Estimated by a model fitted to DFT

compound	space group	system	functional	remark	result
monoclinic zirconium oxide	#14	yttrium-tin pair (YZr–SnZr)	surrogate HSE06	-	binding energy (positive if they attract) (between neutral defects) 0.29 eV
α-gallium(III) nitride	-	copper-cadmium pair (CuGa–CdGa)	surrogate HSE06	shallow levels aren't counted	transition level above valence band (-1/-2) 1.17 eV
theta-Al2O3	C2/m	Br on O's site next to a vacancy of O	ML-predicted HSE06	shallow levels aren't counted	transition level below conduction band (+1/0) 0.84 eV
diamond cubic Si	Fd-3m	interstitial Cu next to interstitial Cu	estimated HSE06	shallow levels aren't counted	transition level above valence band (+1/0) 0.67 eV
4H-SiC	P63mc	Si on C's site next to a vacancy of Si	ML-estimated HSE06	shallow levels aren't counted	transition level above valence band (-1/-2) 2.34 eV
beta-gallia	#12	silicon-aluminum pair (SiO–AlGa)	ML-HSE06	-	binding energy (positive if they attract) (Al_Ga(0) + Si_O(+2) → Al_Ga–Si_O(+2)) 0.04 eV
monoclinic HfO2	P21/c	S on O's site next to interstitial C	estimated HSE06	-	binding energy (positive if they attract) (between neutral defects) 0.96 eV
bixbyite indium sesquioxide	#206	vacancy-rhenium pair (VIn–ReIn)	ML-estimated HSE06	-	binding energy (positive if they attract) (Re_In(+2) + v_In(-1) → Re_In–v_In(+1)) 3.53 eV
wurtzite zinc(II) oxide	-	magnesium-gallium pair (MgZn–GaZn)	ML-HSE06	-	binding energy (positive if they attract) (Ga_Zn(+1) + Mg_Zn(0) → Ga_Zn–Mg_Zn(+1)) -0.02 eV
HZO (HfZrO4)	#7	cobalt-nitrogen pair (Co_i–N_O), alloy with ordered site occupancy	ML-estimated HSE06	shallow levels aren't counted	transition level above valence band (+6/+4) 1.2 eV
zinc-blende gallium(III) phosphide	#216	nickel-aluminum pair (NiGa–AlGa)	ML-estimated HSE06	-	binding energy (positive if they attract) (Fermi level at the conduction band's bottom) 0 eV
zinc-blende InP	F-43m	N on P's site next to W on In's site	ML-estimated HSE06	shallow levels aren't counted	transition level above valence band (+2/+1) 0.46 eV
α-quartz silicon dioxide	-	migration of the bromine interstitial, 1+ charge state	ML-estimated HSE06	-	migration barrier 0.57 eV
zinc-blende boron nitride	-	vacancy-sodium pair (VN–NaB)	surrogate HSE06	-	binding energy (positive if they attract) (Na_B(0) + v_N(+1) → Na_B–v_N(+1)) 4.73 eV
zirconium orthosilicate (ZrSiO4)	#141	zinc-tellurium pair (ZnZr–TeO)	surrogate HSE06	-	binding energy (positive if they attract) (between neutral defects) 4.12 eV
zinc-blende gallium(III) arsenide	-	carbon-tellurium pair (C_i–Te_As)	ML-predicted HSE06	-	binding energy (positive if they attract) (between neutral defects) 0.86 eV